Estimated by a model fitted to DFT

Q: What does ML-r2SCAN+rVV10 give for Fddd Ag2SO4(011) on Pnma CaZrO3(010)?
A: The work of separation is 1.19 J/m².